Estimated by a model fitted to DFT

crystal  method  remark  result
I41/amd ZrSiO4(110) on C2/c YNbO4(010)  ML-r²SCAN+rVV10  -  ideal work of separation (W_sep) 1.02 J/m^2
Si3Ge(110) [diamond structure (100)]/IrP3(100) stack  ML-r²SCAN+rVV10  -  ideal work of separation (W_sep) 2.24 J/m^2
Nb(110) on Si-ended V3Si(111) (A15 structure)  ML-r²SCAN+rVV10  this method has passed no lab check, and failed one on pairs that react  separation work 4.38 J/m^2
RbSmSe2(0001)/cubic GaN(110) stack  ML-r²SCAN+rVV10  -  ideal work of separation (W_sep) 0.43 J/m^2
interface between Pt(111) and ScN(001) (rock salt type)  ML-r²SCAN+rVV10  this method failed its lab check  separation work 2.18 J/m^2
In(001)/TbNiSb(110) stack  ML-r²SCAN+rVV10  this method failed a lab check: work of separation  ideal work of separation (W_sep) 1.41 J/m^2
P-3m1 ZrTe2(0001) on Fm-3m Na2O(111)  ML-r²SCAN+rVV10  this method failed a lab check: work of separation  ideal work of separation (W_sep) 0.42 J/m^2
Mg(0001)/TiSb2(112) stack  ML-r²SCAN+rVV10  -  ideal work of separation (W_sep) 1.44 J/m^2
Ir(100)/FeAl6(001) stack  ML-r²SCAN+rVV10  -  ideal work of separation (W_sep) 6.09 J/m^2
I4/mmm TaNi2(001) on P6/mmm TaB2(10-11)  ML-r²SCAN+rVV10  -  ideal work of separation (W_sep) 4.14 J/m^2
Mg(10-10)/RuSb2(110) stack  ML-r²SCAN+rVV10  this method failed a lab check: work of separation  ideal work of separation (W_sep) 1.53 J/m^2
SiC(100) [F-43m]/Ba3In2O6(001) stack  ML-r²SCAN+rVV10  -  ideal work of separation (W_sep) 2.74 J/m^2
CsCl(100)/Ca2SnO4(010) stack  ML-r²SCAN+rVV10  -  ideal work of separation (W_sep) 0.65 J/m^2
MnGa(001)/Pt2Si3(0001) stack  ML-r²SCAN+rVV10  -  ideal work of separation (W_sep) 3.4 J/m^2
interface between Nb(110) and ZrSi2(001) (C49 type)  ML-r²SCAN+rVV10  this method has passed no lab check, and failed one on pairs that react  separation work 3.58 J/m^2
tetragonal BaTiO3(210)/Sr2Nb2O7(010) stack  ML-r²SCAN+rVV10  -  ideal work of separation (W_sep) 0.98 J/m^2